Approximate values: calculated results with some random noise added.

The approximate r2SCAN (VASP, relaxed) ΔE_seg (bulk reference) for the In_Ge defect at film site 7 of Ge/a-Ti0.50Ge0.50 interface sample 1 (coordination environment: 7 Ti, 1 Ge) is about 0.2 eV.
The predicted ΔE_seg (bulk reference) for Se_Si on the film side of the a-Ti0.62(Si,Ge)0.38/Si0.5Ge0.5 interface (sample 3, site 1, coordination: 4 Ti + 3 Ge), using approximate r2SCAN (VASP, relaxed), is -2.52 eV.
For Ga for Ge in the film (site 6, with 7 Ti and 2 Si as neighbours) at a contact of amorphous Ti0.62(Si,Ge)0.38 on Si0.5Ge0.5, sample 4, we find the approximate HSE06 (VASP, unrelaxed, k points: 2) ΔE_seg (bulk reference) to be about -0.41 eV.
In approximate r2SCAN (VASP, unrelaxed, k points: 2, spin: False), the ΔE_seg (bulk reference) associated with B for Si in plane 1 (site 3, with 3 Co and 2 Si as neighbours) at a contact of amorphous Co0.50Si0.50 on Si, sample 4 is about -0.5 eV.
Method: approximate r2SCAN (VASP, relaxed, k points: 4, spin orbit: False); property: ΔE_seg (bulk reference); structure: Sn for Si in plane 1 (site 1, with 3 Ti, 2 Ge and 1 Si as neighbours) at a contact of amorphous Ti0.62(Si,Ge)0.38 on Si0.5Ge0.5, sample 3; value: about -0.22 eV.
[approximate r2SCAN (Ansatz, on VASP's structure)] The ΔE_seg (bulk reference) for the P_Si defect at film site 13 of Si/a-Ti0.50Si0.50 interface sample 8 (coordination environment: 6 Ti, 1 Si) is -1.3 eV.
[approximate r2SCAN (VASP, relaxed)] The ΔE_seg (bulk reference) for an amorphous Ti0.33(Si,Ge)0.67 contact to Si0.5Ge0.5 with Ga replacing Ge at film site 3 (neighbors: 4 Ti + 2 Si, sample 3) is about -0.25 eV.
